Estimates, from a fitted model

For each compound: ML-estimated elastic stiffness constant C11 [GPa]; ML-estimated melting temperature [K]; ML-estimated formation enthalpy [eV/atom]; ML-estimated Debye characteristic temperature [kelvin]; ML-estimated volume per atom [Å³]
NEu4Co3, 80 1098 -0.36 184 23.0
TaVMo, 340 2438 -0.11 326 15.86
Fe₁.₈₇Cr₀.₁₃O₃, 315 1744 -1.75 578 10.15
Al₀.₈C₀.₂, 214 1502 -0.09 629 14.53
NiH₂, 222 902 0.01 589 5.85
CrNiRh, 276 1642 -0.07 435 12.54
Cd₀.₉₆Te₀.₀₄, 84 649 -0.04 185 22.4
Mg₀.₁₄Sc₀.₈₆Al₃, 163 1492 -0.41 554 17.56